Every entry in this file is a machine-learned estimate of what the listed functional would return, not a calculated or measured result. Some random noise has been added.

Within the surrogate r2SCAN approximation, the minimum segregation energy (interface minus semiconductor interior, at the most favourable site) for V (bcc) on Si(110) with one Be atom in place of a host Si atom at the interface (remark: an idealized interface) takes the value -2.1 eV.
If you need the segregation energy for the Sb-on-Ge substitution at the Ge(001) face beneath a layer of La5Si3 (relaxed from COD 1531377) (remark: an idealized interface), surrogate r2SCAN gives -1.5 eV.
Our surrogate r2SCAN estimate of the interface segregation energy (lowest-energy interface site minus semiconductor bulk site) for interstitial Fe at the Si(111) face beneath a layer of Hf5Ge3 (Mn5Si3 type) (remark: an idealized interface) is about -2.5 eV.
Based on surrogate r2SCAN, the interface segregation energy (lowest-energy interface site minus semiconductor bulk site) for S at an interstitial site at the interface between Pd and Si(110) (remark: an idealized interface) is estimated at -2.13 eV.
Turning to an interface between ErSi and Ge(110) containing an extra Mo atom between lattice sites (remark: an idealized interface), the surrogate r2SCAN segregation energy per atom (most stable interface position minus a position inside the semiconductor) amounts to -2.9 eV.
The surrogate r2SCAN best-site segregation energy for substitutional C at an interface site in the WSi2 (MoSi2 type)/Si(001) stack (remark: an idealized interface) is 0.56 eV.
Checked the surrogate r2SCAN interface segregation energy (referenced to the dopant inside the semiconductor, negative if the best interface site attracts it) for a single Be atom replacing Si at the interface of PdGa on Si(111) (remark: an idealized interface) and got -1.53 eV.
Checked the surrogate r2SCAN bulk-to-interface transfer energy (dopant energy at the best interface site minus that in the semiconductor) for an interstitial Zr atom at the interface of SiGe(110) with an overlayer of Zn (remark: an idealized interface) and got -2.69 eV.
Next is the amorphous La0.8Si0.2O1.6/Si(001) interface with the Sb-on-Si substitution (remark: an idealized interface; a learned potential made the glass), where surrogate r2SCAN puts the interfacial segregation energy (energy at the preferred interface site, taking the semiconductor interior as zero) at about 0.1 eV.
Checked the surrogate r2SCAN segregation energy (negative when the best interface site is more stable than a site inside the semiconductor) for the B interstitial sitting between the Ir2Si (Co2Si type) film and the Ge(110) surface (remark: an idealized interface) and got about -3.5 eV.
For the bulk-to-interface transfer energy (dopant energy at the best interface site minus that in the semiconductor) for a substitutional Se atom where Pt2Sn3 meets Si(001) (remark: an idealized interface), the surrogate r2SCAN value is -1.44 eV.
